Machine-learning estimates, not calculations

ML-HSE06 predicts that an interstitial hydrogen atom paired with an interstitial potassium atom in gallium nitride has a binding energy Eb for H_i⁺¹ + K_i⁺¹ → (H_i-K_i)⁺² (positive if bound) of -0.13 eV.
ML-estimated HSE06 predicts that iodine replacing oxygen paired with tin replacing hafnium in o-hafnium oxide (Pca2_1, orthorhombic) (remark: shallow levels aren't counted) has a transition level ε(+1/−1) measured from the VBM of 4.41 eV.